Estimates from a network trained on simulations for real and hypothetical materials (not calculations).

According to ML-r2SCAN, non-crystalline Al-Ga-O (cation ratio Al:Ga = 94:6) (remark: a learned potential made the glass) has a static relative permittivity of 8.7.

At the ML-r2SCAN level, non-crystalline silicon lithium oxide (Li/(Si+Li) = 0.41) (remark: a learned potential made the glass) shows a static relative permittivity of 5.68.

According to ML-r2SCAN, non-crystalline zirconium hafnium boron oxide (Hf/(Zr+Hf+B) = 0.17, B/(Zr+Hf+B) = 0.1) (remark: a learned potential made the glass) has a static relative permittivity of 21.5.

According to ML-r2SCAN, non-crystalline silicon titanium lanthanum oxide (Ti/(Si+Ti+La) = 0.22, La/(Si+Ti+La) = 0.2) (remark: a learned potential made the glass) has a static relative permittivity of 10.3.

According to ML-r2SCAN, non-crystalline aluminum hafnium silicon oxide (Hf/(Al+Hf+Si) = 0.12, Si/(Al+Hf+Si) = 0.09) (remark: a learned potential made the glass) has a static relative permittivity of 9.3.

According to ML-r2SCAN, non-crystalline zinc silicon tungsten oxide (Si/(Zn+Si+W) = 0.26, W/(Zn+Si+W) = 0.11) (remark: a learned potential made the glass) has a static relative permittivity of 10.0.

At the ML-r2SCAN level, amorphous Mo92Lu8 oxide (remark: a learned potential made the glass) shows a static relative permittivity of 12.4.

According to ML-r2SCAN, amorphous Pd34Ge35Se31 (remark: a learned potential made the glass) has a static relative permittivity of 20.4.

According to ML-r2SCAN, amorphous As63Sb13Te24 (remark: a learned potential made the glass) has a static relative permittivity of 26.8.

At the ML-r2SCAN level, non-crystalline ZrBaON (25.5 at.% Zr, 15 at.% Ba, 46.4 at.% O and 13.1 at.% N) (remark: a learned potential made the glass) shows a static relative permittivity of 19.6.

According to ML-r2SCAN, non-crystalline P–Se (7 at.% P and 93 at.% Se) (remark: a learned potential made the glass) has a static relative permittivity of 8.6.

According to ML-r2SCAN, non-crystalline barium gallium magnesium oxide (Ga/(Ba+Ga+Mg) = 0.3, Mg/(Ba+Ga+Mg) = 0.19) (remark: a learned potential made the glass) has a static relative permittivity of 14.3.